Estimated by a model fitted to DFT

estimated hybrid DFT (HSE06) gives the Feᵢ–Zr_{O} center in ordered Hf₀.₅Zr₀.₅O₂ in Pc, monoclinic (atomically ordered alloy) (remark: shallow levels aren't counted) a (-/2-) level relative to the valence band maximum of 4.97 eV. estimated hybrid DFT (HSE06) gives the Mnᵢ–Ga_{Al} center in AlN (remark: shallow levels aren't counted) a (0/-) level relative to the valence band maximum of 5.42 eV. ML-estimated hybrid DFT (HSE06) gives the Cuᵢ–B_{Si} center in alpha-quartz SiO₂ in P3₂21, trigonal (remark: shallow levels aren't counted) a (+/0) level relative to the valence band maximum of 2.74 eV. ML-estimated hybrid DFT (HSE06) predicts that the Y_{Ga}–C_{N} center in GaN (remark: shallow levels aren't counted) has a (5+/3+) level relative to the valence band maximum of 0.03 eV.